These calculated values have been blurred a little, so none is exact

## m-hafnium oxide, Sr_Hf–Ca_Hf pair
approximate HSE06 results
remark: the host may rearrange around Ca_Hf–Sr_Hf(0); the host may rearrange around Ca_Hf(0); the host may rearrange around Sr_Hf(0)
association energy (neutral defects, energy cost of separating the pair): 0.65 eV

## wurtzite gallium nitride [P6_3mc, hexagonal], Si_Ga–O_N pair
approximate HSE06 results
association energy (n-type limit, E_F = E_c, energy cost of separating the pair): -0.8 eV